Machine-learning estimates, not calculations

Formula; Space group; System; Functional; Result
zircon, ZrSiO4; -; Sb interstitial carrying total charge -1; surrogate r2SCAN; migration barrier 0.54 eV
rock-salt MgO; -; La_Mg + V_Mg complex with charge -1; estimated HSE06; diffusion barrier 2.85 eV
AlN; P63mc; S_N + V_N complex, q = -2, wurtzite; ML-HSE06; activation energy for migration 5.02 eV
quartz-type GeO2; -; Mo(i)^+2; surrogate r2SCAN; rate-limiting migration barrier 1.3 eV
HfO2; -; interstitial N carrying total charge +3, polar orthorhombic; surrogate r2SCAN; migration barrier 0.9 eV
BeO; P63mc; interstitial Fe diffusion, wurtzite, charge +3; estimated r2SCAN; long-range migration barrier 1.6 eV
YOF; R-3m; +4 state of Si interstitial, rhombohedral; ML-predicted r2SCAN; kinetic barrier to long-range diffusion 2.15 eV
AlAs; F-43m; Ta_Al bound to a nearest-neighbour Al vacancy with charge -4, zinc-blende; ML-estimated r2SCAN; migration barrier 2.14 eV
3C-SiC; F4̄3m, No. 216; interstitial vanadium diffusion, +2 charge state; ML-predicted r²SCAN; migration barrier 2.87 eV
C; Fd-3m; interstitial selenium diffusion, diamond-cubic, charge +2; surrogate r2SCAN; migration energy 4.85 eV
In2O3; -; 0 state of W(In) diffusing via V(In), bixbyite; ML-predicted r2SCAN; activation energy for migration 3.31 eV
Mo; Im-3m; vacancy-mediated Hf diffusion, bcc, on Mo's site, paired with a vacancy of Mo; ML-estimated r2SCAN; migration barrier 1.61 eV
Si; -; Co in interstitial configuration carrying total charge -1, diamond-cubic; ML-estimated r2SCAN; migration enthalpy 0.32 eV
ZrO2; -; As_Zr + V_Zr complex, q = -3, monoclinic; ML-predicted HSE06; migration energy 3.27 eV
TiO2; I41/amd; Au migration by the interstitial mechanism, anatase, charge +2; ML-predicted HSE06; diffusion barrier 1.4 eV
zinc-blende CdTe; -; Cr atom at an interstitial site with charge +3; estimated r2SCAN; rate-limiting migration barrier 0.94 eV
Nb; Im-3m; migration of interstitial N, bcc; estimated r2SCAN; migration enthalpy 1.41 eV
ZnTe; F-43m; mobile interstitial Pt in the 0 charge state, zinc-blende; surrogate r2SCAN; hopping barrier for long-range diffusion 0.62 eV
zinc-blende ZnS; -; +1 state of interstitial W atoms; estimated HSE06; activation energy for migration 1.1 eV
rhombohedral LaAlO3; -; Br(i)^+3; ML-r2SCAN; long-range migration barrier 2.01 eV
InP; -; vacancy-mediated Ag_In (V_In partner) with charge -5, zinc-blende; ML-predicted HSE06; long-range migration barrier 1.73 eV
fluorite CaF2; -; +2 state of Sn in interstitial configuration; ML-r2SCAN; migration barrier 1.66 eV